Surrogate-model predictions

ML-predicted r²SCAN+rVV10 gives the TaSi2 (10-10)/CuAu (001) interface a work of separation of 3.71 J/m².
ML-predicted r²SCAN+rVV10 predicts that the B6P (0001)/hexagonal MoTe2 (0001) interface has a work of separation of 0.81 J/m².
ML-predicted r²SCAN+rVV10 gives the Pt2Si (101)/RbTmO2 (0001) interface (remark: this method failed a lab check: work of separation) a work of separation of 0.54 J/m².
ML-predicted r²SCAN+rVV10 gives P21/c MoO2(100) on P6222 NbSi2(0001) a work of separation of 2.22 J/m².
ML-predicted r²SCAN+rVV10 gives the VRh3 (110)/ZnF2 (100) interface (remark: this method failed a lab check: work of separation) a work of separation of 1.56 J/m².
ML-predicted r²SCAN+rVV10 predicts that the Al (100)/LiC (101) interface (remark: this method failed a lab check: work of separation) has a work of separation of 0.42 J/m².
ML-predicted r²SCAN+rVV10 gives the LaRh (010)/Ca3PN (110) interface (remark: this method failed a lab check: work of separation) a work of separation of 0.95 J/m².
ML-predicted r²SCAN+rVV10 predicts that the bcc W (100)/La2O2Te (101) interface (remark: this method failed a lab check: work of separation) has a work of separation of 1.41 J/m².
ML-predicted r²SCAN+rVV10 predicts that Cmcm YGe(001) on P4/mmm FePt(101) has a work of separation of 2.58 J/m².
ML-predicted r²SCAN+rVV10 predicts that the Tm (10-10)/RbF (100) interface (remark: this method failed a lab check: work of separation) has a work of separation of 0.64 J/m².
ML-predicted r²SCAN+rVV10 gives the HoRh (100)/Ta (110) interface a work of separation of 4.69 J/m².
ML-predicted r²SCAN+rVV10 gives the TiGe2 (111)/Co2FeAl (100) interface a work of separation of 3.58 J/m².
ML-predicted r²SCAN+rVV10 predicts that the LaVO4 (001)/YOF (0001) interface has a work of separation of 0.84 J/m².
ML-predicted r²SCAN+rVV10 predicts that the MgAl2O4 (110)/AlAs (110) interface has a work of separation of 1.61 J/m².
ML-predicted r²SCAN+rVV10 gives the TmAu (100)/BaSnF6 (01-12) interface (remark: this method failed a lab check: work of separation) a work of separation of 3.21 J/m².
ML-predicted r²SCAN+rVV10 predicts that the IrO2 (101)/SrMg2As2 (10-11) interface (remark: this method failed a lab check: work of separation) has a work of separation of 1.71 J/m².
ML-predicted r²SCAN+rVV10 predicts that the HfMo2 (100)/MgSe (100) interface (remark: this method failed a lab check: work of separation) has a work of separation of 2.01 J/m².
ML-predicted r²SCAN+rVV10 predicts that the Nb (111)/Sb2TeSe2 (0001) interface (remark: this method failed a lab check: work of separation) has a work of separation of 2.86 J/m².
ML-predicted r²SCAN+rVV10 predicts that Pnma NdGaO3(001) on I4/mmm Ba4Sb2O(001) has a work of separation of 0.94 J/m².
ML-predicted r²SCAN+rVV10 gives the LaMg (110)/KAuO2 (010) interface (remark: this method failed a lab check: work of separation) a work of separation of 1.59 J/m².
ML-predicted r²SCAN+rVV10 predicts that the fcc Co (100)/CoSn (10-10) interface has a work of separation of 3.09 J/m².
ML-predicted r²SCAN+rVV10 predicts that the KPrS2 (10-14)/ZnSnAs2 (110) interface has a work of separation of 0.53 J/m².
ML-predicted r²SCAN+rVV10 gives the TiB (001)/ThRh3 (100) interface a work of separation of 5.64 J/m².
ML-predicted r²SCAN+rVV10 gives Pm-3m Ti3AlC(100) on F-43m AlAs(110) (remark: this method failed a lab check: work of separation) a work of separation of 1.85 J/m².